Calculated results with some random noise added

approximate HSE06 gives the Sc_Hf-Ti_Hf pair in monoclinic HfO2 a binding energy of the pair in charge state -3 of -0.15 eV.